Machine-learning estimates for possibly hypothetical materials (not calculations).

ML-DFT (r2SCAN) predicts that Ba2NdFeO5 (space group P21) has a largest gap in the phonon spectrum of 68 1/cm.
ML-DFT (r2SCAN) predicts that Sm2(CN2)3 (space group R-3c) has a largest gap in the phonon spectrum of 741 1/cm.
ML-DFT (r2SCAN) gives Ba3SrNb2O9 (space group P-3m1) a largest gap in the phonon spectrum of 87 1/cm.
ML-r²SCAN+rVV10 gives PbGe2Br6 (space group C2/m) a largest gap in the phonon spectrum of 2 1/cm.
ML-DFT (r2SCAN) predicts that Ba7SrTa32O88 (space group P312) has a largest gap in the phonon spectrum of 21 1/cm.
ML-DFT (r2SCAN) predicts that CoPt (space group P4/mmm) has a largest gap in the phonon spectrum of 0 1/cm.
ML-DFT (r2SCAN) predicts that double perovskite NaBa2ReO6 has a largest gap in the phonon spectrum of 140 1/cm.
ML-DFT (r2SCAN) gives VS(PS4) (space group P4/n) a largest gap in the phonon spectrum of 112 1/cm.